Estimates, from a fitted model

ML-estimated highest optical mode frequency [cm⁻¹]
Sc6Te2Se 267
K3BiO8 786
HoBiO3 [#33] 629
BiSbO3 664
Ba2PtC2 1426
La2Mn0.25Cr0.75CoO6 662
Co2.8Ni0.2O4 665
MnGeAg2S4 395